Machine-learning estimates, not calculations

We ran ML-DFT-HSE06 on Li on Si's site next to Sc on Si's site in α-quartz SiO2 (P3221) and found that its pair binding energy for Li(Si)⁻³ + Sc(Si)⁻¹ → (Li(Si)-Sc(Si))⁻⁴ (energy cost of separating the pair) is -2.01 eV.